Surrogate-model predictions for known or invented materials (not first-principles results)

ML-r2SCAN meta-GGA run on Be4P2Te (space group I-4m2), (100) surface finished: surface energy σ = 0.58 J/m^2
ML-r2SCAN+rVV10 with HSE06 band edges run on Cu (100) (Fm3̄m)/CsPbCl₃ (100) (Pm3̄m) (remark: this method failed a lab check) finished: n-type SBH = 0.57 eV
ML-r2SCAN meta-GGA run on amorphous Cu57Na36W7 oxide (remark: a learned potential made the glass) finished: DC dielectric constant = 11.0
ML-r2SCAN+rVV10 run on a-Si₀.₆₆Al₀.₃₄Ox (remark: a learned potential made the glass) finished: tensile modulus = 78 GPa
ML-r2SCAN+rVV10 run on Cs₂ZnVS₄ (space group Fddd), at 300 K finished: lattice contribution to thermal conductivity in the isotopically pure limit = 0.95 W/m-K
ML-HSE06+SOC run on Al₀.₇₅Ga₀.₂₅As₀.₄₃₇₅P₀.₅₆₂₅–GaAsP (P fraction 0.125) heterointerface, (001) orientation, at the in-plane lattice constant of InSb (remark: this method failed a lab check) finished: valence band discontinuity ΔEv (positive if higher in Al₀.₇₅Ga₀.₂₅As₀.₄₃₇₅P₀.₅₆₂₅) = -0.39 eV
ML-HSE06 hybrid DFT run on ThWO4(TeO3) (space group P21/c) finished: ion-clamped dielectric constant = 4.30
ML-RPBE run on NiAsBi (space group Pnma), (100) surface finished: OOH adsorption energy (RPBE) = 3.93 eV
ML-HSE06 hybrid DFT run on HfSc₄Cu₂Ag₂O₁₀ (space group P1) finished: estimated band-gap energy = 3.11 eV
ML-r2SCAN meta-GGA run on Y₃GaN₄ (space group P3m1) finished: enthalpy of formation = -1.50 eV/atom
ML-HSE06 hybrid DFT run on Y₂O₃ (space group Pnma), Hᵢ (remark: further charges may be stable) finished: charge-state transition level (0/+) referenced to the VBM = 3.68 eV
ML-r2SCAN+rVV10 run on Pd (111) contact to monolayer PtSe₂ finished: unrelaxed work of adhesion = 1.69 J/m^2
an ML model of the study of a defect (r2SCAN, against HSE06's band edges) run on Ca3Ti2O7 (space group Cmc21), Al on Ti's site (remark: further charges may be stable) finished: defect formation energy for a midgap Fermi level, minimized over the allowed atomic chemical potentials = 0.11 eV
ML-r2SCAN+rVV10 run on Ge₂H₂₆C₂₃SO₁₃ (space group P1̄) finished: effective mass of holes = 12.1 mₑ
ML-DFT (PBEsol) run on ordered Sc₁.₅Ga₀.₅N (space group P6₃/mmc), (101̄0) surface finished: surface energy σ = 1.42 J/m^2
ML-r2SCAN meta-GGA run on Cd3BeSe4 (space group P-43m), neutral Se vacancy, Se-rich finished: E_form = 2.64 eV
ML-HSE06 hybrid DFT run on K₂GeSe₄ (space group C2/m) finished: ion-clamped dielectric constant = 4.51
ML-r2SCAN+rVV10 with HSE06 band edges run on I4/mmm TiAl3(001) on F-43m NbRuSb(100) (remark: this method failed a lab check) finished: n-type SBH = 0.30 eV
ML-r2SCAN meta-GGA run on SrTl₂Ba₈ (space group I422) (remark: without LO-TO splitting) finished: highest optical phonon frequency at Γ = 106 cm-1
ML-r2SCAN meta-GGA run on Y₂MoC₂Se₂ (space group I4/mmm) finished: elastic shear modulus = 57 GPa
ML-r2SCAN meta-GGA run on Hf₅C₄Bi₃ (space group C2/m), Vac_Hf (q = 0), Hf-rich finished: E_form = 4.85 eV
ML-r2SCAN with HSE06 band edges run on β-Ga₂O₃ (100) with a Ti₃Ir overlayer (remark: this method failed a lab check) finished: n-type SBH = 0.08 eV
ML-r2SCAN with HSE06 band edges run on N-terminated diamond (110) with a ScCu overlayer (remark: this method failed a lab check) finished: n-type SBH = 2.68 eV
ML-r2SCAN+rVV10 run on Tl₂Cd(CO₃)₂ (space group R3̄m) finished: me* = 0.71 mₑ